# Output of a DFT surrogate for real and hypothetical materials (not simulated directly)

crystal & space group & theory & remark & result \\
\hline
Fe2Cr3S12 & P21/c & ML-r2SCAN+U+rVV10 & - & saturation magnetization 0.009 T \\
V$_{2}$Fe$_{2}$Zn & P$\bar{4}$m2, #115 & ML-r2SCAN & - & R at λ = 550 nm 55.1 % \\
Hf-terminated SrHfO$_{3}$(101) with a V(110) overlayer & - & ML-r2SCAN+rVV10 & this method failed a lab check & adhesion work (no more than twice the surface energy of the metal) 2.09 J/m^2 \\
orthorhombic perovskite TbRhO$_{3}$ & - & ML-r2SCAN & - & splitting between the lowest and second-lowest conduction bands 0.01 eV \\
V$_{3}$Ta$_{7}$ & C2/m, #12 & ML-r2SCAN & - & ε$_{2}$^inter(1.5 eV) 16.1 \\
PtAu$_{2}$ & P6/mmm, #191 & ML-r2SCAN & - & ε$_{2}$^inter(1.5 eV) 21.5 \\
ScTiRh$_{4}$Zn$_{2}$ & P4/mmm, #123 & ML-r2SCAN & - & daylight transmission at 10 nm thickness 25.1 % \\
Cu$_{2}$BeSnTe$_{4}$ & I$\bar{4}$, #82 & ML-r2SCAN+rVV10 & - & vibrational contribution to the free energy at 50 K 28.3 meV atom⁻¹ \\